Surrogate-model predictions

Sc(0001) on MoC(10−10) (tungsten carbide structure) by ML-predicted r²SCAN+rVV10 (remark: this method has passed no lab check, and failed one on pairs that react) => work of separation 5.33 J/m^2
hexagonal Ho (10-10) deposited on L12 ThRh3 (110) by ML-predicted r²SCAN+rVV10 => work of separation 4.51 J/m^2
P21/m HfTe3(001) on Pnma SrHfO3(010) by ML-predicted r²SCAN+rVV10 (remark: this method failed a lab check: work of separation) => work of separation 0.57 J/m^2
tetragonal ZrO2 (001) deposited on tetragonal Cu2ZnSiTe4 (001) by ML-predicted r²SCAN+rVV10 => work of separation 0.55 J/m^2
orthorhombic FeB (001) deposited on rhombohedral ZnPtF6 (01-12) by ML-predicted r²SCAN+rVV10 (remark: this method failed a lab check: work of separation) => work of separation 1.67 J/m^2
fcc Th (100) deposited on tetragonal CuInSe2 (110) by ML-predicted r²SCAN+rVV10 (remark: this method failed a lab check: work of separation) => work of separation 2.23 J/m^2
α2-Ti3Al (10-10) deposited on cubic ZnSe (100) by ML-predicted r²SCAN+rVV10 (remark: this method failed a lab check: work of separation) => work of separation 2.38 J/m^2
CuAu (101)–TaN-terminated Ta2N (11−21) (ε-Fe2N structure) interface by ML-predicted r²SCAN+rVV10 (remark: this method has passed no lab check, and failed one on pairs that react) => work of separation 3.14 J/m^2
hexagonal Be (0001) deposited on rhombohedral BaGeF6 (10-10) by ML-predicted r²SCAN+rVV10 (remark: this method failed a lab check: work of separation) => work of separation 0.42 J/m^2
orthorhombic LaScO3 (100) deposited on tetragonal AlInP2 (112) [zincblende (110)] by ML-predicted r²SCAN+rVV10 => work of separation 1.66 J/m^2
bcc Na (100) deposited on wurtz-stannite Cu2HgSiSe4 (010) by ML-predicted r²SCAN+rVV10 (remark: this method failed a lab check: work of separation) => work of separation 0.84 J/m^2
Sr (111)–MoO2 (100) (tugarinovite structure) interface by ML-predicted r²SCAN+rVV10 (remark: this method has passed no lab check, and failed one on pairs that react) => work of separation 2.13 J/m^2
hexagonal Ru (0001) deposited on orthorhombic Zr2Se (010) by ML-predicted r²SCAN+rVV10 => work of separation 4.02 J/m^2
R-3m Bi(01-12) on P-6m2 MoP(0001) by ML-predicted r²SCAN+rVV10 => work of separation 3.35 J/m^2
Fm-3m DyH2(111) on C2/m TaSb2(20-1) by ML-predicted r²SCAN+rVV10 => work of separation 1.64 J/m^2
hexagonal Zr (0001) deposited on trigonal Ge2Sb2Te5 (0001) by ML-predicted r²SCAN+rVV10 (remark: this method failed a lab check: work of separation) => work of separation 1.97 J/m^2
tetragonal NbAs (001) deposited on rhombohedral Al4C3 (0001) by ML-predicted r²SCAN+rVV10 (remark: this method failed a lab check: work of separation) => work of separation 2.36 J/m^2
bcc Li (100) deposited on chalcopyrite CaGeN2 (001) by ML-predicted r²SCAN+rVV10 (remark: this method failed a lab check: work of separation) => work of separation 1.96 J/m^2
cubic LaPd3 (111) deposited on 6H SiC (0001)B by ML-predicted r²SCAN+rVV10 (remark: this method failed a lab check: work of separation) => work of separation 3.96 J/m^2
P63/mmc BN(0001) on Pm-3m BaZrO3(100) by ML-predicted r²SCAN+rVV10 => work of separation 0.52 J/m^2
monoclinic Pd7Se2 (10-1) deposited on orthorhombic Cr3C2 (001) by ML-predicted r²SCAN+rVV10 => work of separation 3.67 J/m^2
P3121 GaPO4(10-10) on Fm-3m K2Se(111) by ML-predicted r²SCAN+rVV10 => work of separation 0.48 J/m^2
tetragonal NdOBr (001) deposited on cubic Cu3NbSe4 (100) by ML-predicted r²SCAN+rVV10 => work of separation 0.48 J/m^2
1T-PdTe2 (0001) deposited on hexagonal Ni3N (0001) by ML-predicted r²SCAN+rVV10 => work of separation 2.36 J/m^2